MoAs$_{2}$O$_{6}$ (C2/c) | ML-r2SCAN+U | G-modulus: 19.5 GPa